Surrogate-model predictions

compound & method & ideal work of separation (W_sep) [J m⁻²] \\
\hline
R-3m Bi2Te2Se(0001) on R-3m RbSmS2(0001) & ML-estimated r2SCAN+rVV10 & 0.24 \\